Neural-network predictions for real and hypothetical materials (not first-principles results).

ZnTbRbTe3 (space group #63), Tb_{Rb}, at the allowed chemical potentials that minimize its formation energy by ML-r2SCAN+rVV10 with HSE06 band edges (remark: further charges may be stable) -> formation energy with Fermi level in mid gap 1.9 eV
Cr2ScNa3O6 (space group #12) by ML-r2SCAN+U -> hole mass 7 m_e
Ga2Ru3Nb (space group #123), interstitial Nb (Nb_{i}) diffusion, path: the easiest by ML-r2SCAN on a learned potential's paths -> migration barrier 0.9 eV
Cu4Nb6Ca2O21 (space group #143) by ML-DD-r2SCANH -> predicted band gap 3.4 eV
monolayer phosphorene on ZrSiS by ML-r2SCAN+rVV10 with HSE06 band edges (remark: this method failed a lab check) -> electron barrier 0.8 eV
Nb2BaO6 (space group #162) by ML-r2SCAN -> static dielectric constant 21
a-In–Sb–Te (15 at.% In, 9 at.% Sb and 76 at.% Te) by ML-r2SCAN+rVV10 (remark: a learned potential made the glass) -> density 5.8 g/cm³
Ba4ScSbO8 (space group Cmmm), (101) surface by ML-r2SCAN -> surface energy 0.9 J/m²
thulium (0001) on barium stannate (100) by ML-r2SCAN+rVV10 with HSE06 band edges (remark: this method failed a lab check; 4f levels left out) -> electron barrier -0.9 eV
yttrium monosilicide on aluminum nitride (0001) by ML-r2SCAN -> interface energy 1.8 J/m²
interface between thallium (0001) and calcium fluoride (111) by ML-r2SCAN+rVV10 with HSE06 band edges -> electron barrier 3.2 eV
HfAs2 (space group #12), V_{As}^{×}, in the arsenic-rich limit by ML-r2SCAN -> formation energy 1.1 eV